# Surrogate-model predictions

Q: What does ML-DFT-r2SCAN give for Nd5Y4Sc6S15 (P-6m2)?
A: The plasma frequency is 3.08 eV.

Task: estimate the ML-DFT-r2SCAN result for Mg23Pd5Rh3Au2 (C2/m).
Answer: plasma frequency 4.79 eV

Task: estimate the ML-DFT-r2SCAN result for YMg3Sn2Rh2 (P63/mmc).
Answer: plasma frequency 4.00 eV

Q: What does ML-DFT-r2SCAN give for Y2MnSi2Sn5IrC (P-4m2)?
A: The plasma frequency is 2.98 eV.

Task: estimate the ML-DFT-r2SCAN result for ZrInNi6Au4 (Pm).
Answer: plasma frequency 3.34 eV

Task: estimate the ML-DFT-r2SCAN result for Ba3AuBe8 (R3m).
Answer: plasma frequency 3.24 eV

Task: estimate the ML-DFT-r2SCAN result for Mn3Be2Fe4Ge6Rh (P21).
Answer: plasma frequency 2.19 eV

Q: What does ML-DFT-r2SCAN give for Y2In6Ga (C2/m)?
A: The plasma frequency is 4.64 eV.

Task: estimate the ML-DFT-r2SCAN result for Sc12AlTe3P2S3 (P4/mmm).
Answer: plasma frequency 2.55 eV

Q: What does ML-DFT-r2SCAN give for Sm3Hf15Mg9Se5 (P2/m)?
A: The plasma frequency is 2.06 eV.

Task: estimate the ML-DFT-r2SCAN result for Mg3Sc3Fe2TePd27 (P4/mmm).
Answer: plasma frequency 3.32 eV

Task: estimate the ML-DFT-r2SCAN result for AlPd4Pt (C2/m).
Answer: plasma frequency 5.00 eV